Estimates for ideal, clean interfaces

a film of hexagonal ThNi2(0001) on rhombohedral Sr3P2O8(0001) was studied in ML-estimated r2SCAN+rVV10 (remark: this method failed a lab check: work of separation), where its work of separation equals 0.67 J/m².

Zn(0001) on BeAl2O4(100) (olivine structure) was studied in ML-estimated r2SCAN+rVV10 (remark: this method failed a lab check: a work of adhesion's change between two substrates), where its work of separation equals 1.09 J/m².

I4/mmm Gd2BiO2(101) on Pnma PdGe(011) was studied in ML-estimated r2SCAN+rVV10, where its work of separation equals 1.15 J/m².

a film of cubic Rh(110) on cubic PdGa(100) was studied in ML-estimated r2SCAN+rVV10, where its work of separation equals 3.53 J/m².

Within ML-estimated r2SCAN+rVV10, a film of hexagonal MgB2(10-10) on tetragonal CaCrO4(100) (remark: this method failed a lab check: work of separation) is found to have a work of separation of 2.34 J/m².

Within ML-estimated r2SCAN+rVV10, a film of hexagonal Ti2GaC(0001) on monoclinic Ga4GeO8(20-1) (remark: this method failed a lab check: work of separation) is found to have a work of separation of 3.03 J/m².

a film of TiSi2(001) [Cmcm] on tetragonal SrWO4(101) was studied in ML-estimated r2SCAN+rVV10 (remark: this method failed a lab check: work of separation), where its work of separation equals 0.66 J/m².

a film of hexagonal SrPd5(10-10) on tetragonal GeO2(101) was studied in ML-estimated r2SCAN+rVV10 (remark: this method failed a lab check: work of separation), where its work of separation equals 1.99 J/m².

Within ML-estimated r2SCAN+rVV10, a film of cubic Ge(111) on cubic GaAs(111)A is found to have a work of separation of 1.51 J/m².

a film of orthorhombic MgB7(001) on trigonal Ba5Nb4O15(0001) was studied in ML-estimated r2SCAN+rVV10, where its work of separation equals 1.25 J/m².

Within ML-estimated r2SCAN+rVV10, Sn-ended 211 MAX-structured Ti2SnC(0001) covered by Al(111) (remark: this method has passed no lab check, and failed one on pairs that react) is found to have a work of separation of 1.72 J/m².

Within ML-estimated r2SCAN+rVV10, BN(0001) (layered boron nitride type) covered by Ag(001) (remark: this method failed its lab check) is found to have a work of separation of 0.4 J/m².

I-42d MgGeP2(100) on Pmc21 InGaN2(100) [wurtzite (11-20)] was studied in ML-estimated r2SCAN+rVV10, where its work of separation equals 1.61 J/m².

Within ML-estimated r2SCAN+rVV10, a film of cubic AcH2(110) on SiO2(100) [I-42d] (remark: this method failed a lab check: work of separation) is found to have a work of separation of 2.27 J/m².

Pm-3n Nb3Au(100) on Fd-3m HfMo2(110) was studied in ML-estimated r2SCAN+rVV10, where its work of separation equals 4.64 J/m².

Within ML-estimated r2SCAN+rVV10, a film of hexagonal Zr3Al3C5(0001) on orthorhombic Pd2B(101) is found to have a work of separation of 3.14 J/m².